Estimates, from a fitted model

# ML-estimated bandgap [eV]; ML-estimated energy of formation [eV/atom]; ML-estimated room-temperature thermal conductivity [W/(m K)]
Cu3HPd2O6 (C2/c, no. 15), 1.1, -0.73, 4.34
SrScAgS3, 2.3, -1.76, 1.30
Sn0.21Pb0.79Se, 0.05, -0.48, 1.28
Ga0.97In0.03Te, 1.6, -0.52, 4.90
Y5Cu6.2034Zn0.1266S7O4, 2.4, -1.97, 1.64
CaZrS1.77O1.23, 2.9, -2.74, 2.91
CsHgSbS2.3Se0.7 (Cmcm), 2.1, -0.63, 0.370
TaGaTiO6, 3.5, -2.88, 3.92